Machine-learning estimates (not first-principles results):

Formula & Space group & System & Functional & Remark & Result \\
\hline
tetragonal Hf3Sn (211) & #139 & - & ML-DFT (r2SCAN) & - & surface energy 1.75 J/m2 \\
monoclinic GeO2 & #12 & substitutional aluminum impurity at the germanium site & ML-hybrid DFT (HSE06) & further charges may be stable & transition level above valence band (0/-1) 0.91 eV \\
triclinic C24H26N4O14 & #2 & - & ML-r²SCAN+rVV10 & without LO-TO splitting & highest zone-center phonon 3462 cm-1 \\
hexagonal Zr5Mg4 (10-10) & #193 & - & ML-DFT (r2SCAN) & - & surface energy 1.29 J/m2 \\
monoclinic Cs2LuYSi2S8 & #5 & - & ML-DFT (r2SCAN) & - & hole mass 2.62 m_e \\
amorphous As25Sb22Ge24Si29 & - & - & an ML model of a learned potential & - & density 4.75 g/cm³ \\
crystalline CuNb on amorphous HfO2 with 2 O/nm² between them & - & - & ML-DFT (r2SCAN) & a learned potential made the glass; this method failed a lab check & effective work function 4.05 eV \\
tetragonal Mg3WN4 & #121 & V_Mg migration, ion charge: 3, path: the easiest & ML-HSE06 on a learned potential's paths & - & migration barrier 1.30 eV \\
orthorhombic InBi3 & #21 & - & ML-r²SCAN+rVV10 & - & plasma frequency 6.52 eV \\
rhombohedral KBS2 (11-20) & #167 & from the bulk band edges & ML-hybrid DFT (HSE06) & - & ionization potential 4.98 eV \\
triclinic C16H12O10 & #2 & V_H migration, ion charge: 3, path: the easiest & ML-r²SCAN on a learned potential's paths & - & migration barrier 0.72 eV \\
trigonal Mg6Ag2Zn (01-11) & #164 & - & an ML model of the study of adsorption in HSE06+D4 (starting from r²SCAN's structures) & - & adsorption energy of OH by HSE06+D4 -1.68 eV \\
Cu(111)/single-layer MoSi2N4 junction & - & - & ML-r²SCAN+rVV10 & - & unrelaxed work of separation 0.44 J/m² \\
orthorhombic Sc3SiC & #63 & - & ML-DFT (r2SCAN) & - & shear modulus 74 GPa \\
trigonal Sc2Ge2As3 & #164 & - & ML-DFT (r2SCAN) & - & resistivity at 300 K 38.5 μΩ cm \\
orthorhombic Ta4SiB2RuW2 (130) & #64 & - & ML-DFT (PBEsol) & - & work function 4.63 eV \\
orthorhombic La2Co3Al9 & #63 & - & ML-DFT (r2SCAN) & - & formation energy -0.45 eV/atom \\
Si0.6875Ge0.21875Sn0.09375/Ge0.90625Si0.09375 heterostructure on Ge(001) & - & - & ML-HSE06 + spin-orbit coupling & this method failed a lab check & electron barrier from the first layer into the second 0.39 eV \\
tetragonal Zn3Ni12WO16 & #87 & - & ML-r²SCAN+U & - & shear modulus 84 GPa \\
rhombohedral Ta2Se3 & #167 & - & ML-hybrid DFT (HSE06) & - & estimated band gap 0.00 eV \\
Bi on ZnTe(110) & - & - & ML-DFT (r2SCAN) & - & interface energy 0.52 J/m² \\
orthorhombic Re3HSe4 (132) & #63 & - & ML-r²SCAN+rVV10 & - & ionization potential 5.34 eV \\
tetragonal FePt5Au & #123 & - & ML-DFT (r2SCAN) & - & estimated band gap 0.00 eV \\
orthorhombic C38H32O4Si4 & #36 & - & ML-hybrid DFT (HSE06) & - & estimated band gap 3.98 eV \\